According to ML-r²SCAN+rVV10 with HSE06 band edges, the P(010) [Cmce]/InP(100) [F-43m] heterojunction has an Ev(P) - Ev(InP) of 0.42 eV.

At the ML-r²SCAN+rVV10 with HSE06 band edges level, Fm-3m ZrO2(110) on Cmcm CaPtO3(110) shows an Ev(ZrO2) - Ev(CaPtO3) of -1.30 eV.

At the ML-r²SCAN+rVV10 with HSE06 band edges level, the SrMg2Sb2(0001) [P-3m1]/LaSF(101) [P4/nmm] heterojunction, lattice match 3 shows an Ev(SrMg2Sb2) - Ev(LaSF) of 2.28 eV.

According to ML-r²SCAN+rVV10 with HSE06 band edges, Fm-3m Ar(100) on P-4m2 InGaP2(001) [zincblende (100)], fit 2 has an Ev(Ar) - Ev(InGaP2) of -6.07 eV.